Compound  Space group  System  Method  Remark  Result
As3 Ba4 Ga2 P5 Te10(2-21)  P-1  -  ML-r2SCAN+rVV10  -  E_vac − E_VBM 4.8 eV
MoNiPd  Pmmn  -  ML-r²SCAN  -  bulk modulus K 241 GPa
Li6Nb3Ag3Te4S8  C2/c  -  ML-r2SCAN+rVV10  -  effective mass of electrons 2.4 m_e
O1 Se1 Sr2(010)  Pmmn  from the bulk band edges  ML-r²SCAN  -  E_vac − E_VBM 3.9 eV
Cu1 O1 Sb1 Se1  Pmc21  -  ML-r2SCAN, without spin-orbit coupling, over all directions  -  effective mass of electrons 0.5 m_e
amorphous Ti51Si25La24 oxide  -  -  ML-r2SCAN+rVV10  a learned potential made the glass  energy of formation ΔE_f -3.4 eV per atom
C  P63/mmc  dilute Rh solute  ML-r2SCAN+rVV10  -  dissolution energy from the elemental solute 5.5 eV
junction between Al0.375Ga0.625As0.25Sb0.75 and InAlSb (In fraction 0.375), coherently strained to (110)-oriented GaSb  -  -  ML-HSE06 + spin-orbit coupling  this method failed a lab check  conduction band discontinuity ΔE_c (positive if higher in In0.375Al0.625Sb) 0.4 eV